Neural-network predictions (not simulated directly).

When C2H6Cl3O2Ta in P-1 is calculated with ML-hybrid DFT (HSE06), the electronic permittivity is 2.85.
When hexagonal bismuth niobate (BiNbO4) in P63 is calculated with ML-PBEsol+U, the electronic permittivity is 5.73.
When cubic CsFeO2 is calculated with ML-hybrid DFT (HSE06), the electronic permittivity is 3.66.
We ran ML-hybrid DFT (HSE06) on monoclinic barium dimolybdate (BaMo2O7) in P21 and found that its electronic permittivity is 3.08.
We ran ML-DFT (r2SCAN) on orthorhombic SrSbScSeS2 in Cmcm and found that its electronic permittivity is 9.7.
When hexagonal NaPt2S3 in P63mc is calculated with ML-DFT (r2SCAN), the electronic permittivity by r2SCAN is 8.5.
We ran ML-DFT (r2SCAN) on monoclinic antimony thiophosphate (SbPS4) in P21/m and found that its electronic permittivity is 6.78.
When triclinic FeSb2F8 in P-1 is calculated with ML-PBEsol+U, the electronic permittivity is 2.90.
When AgAl5Te4Se4 in Pmmn is calculated with ML-r²SCAN and r²SCAN+rVV10, the electronic permittivity is 6.26.
We ran ML-hybrid DFT (HSE06) on trigonal SrAgRhF6 in P312 and found that its electronic permittivity is 2.38.
When tetragonal Ga2AsSb in I-42d is calculated with ML-DFT (r2SCAN), the electronic permittivity is 14.1.
We ran ML-hybrid DFT (HSE06) on orthorhombic ZnIn2Ge2Se4 in I212121 and found that its electronic permittivity is 10.0.
We ran ML-DFT (r2SCAN) on orthorhombic La2Al4O9 in Pbam and found that its electronic permittivity by r2SCAN is 3.55.
When trigonal SrNbAsO6 in P312 is calculated with ML-hybrid DFT (HSE06), the electronic permittivity is 3.58.
When BiNbOF6 in R3 is calculated with ML-r²SCANh, the electronic permittivity is 2.72.
When rhombohedral CaVO2 in R-3m is calculated with ML-HSE06, on the structure from r²SCAN, the electronic permittivity is 4.42.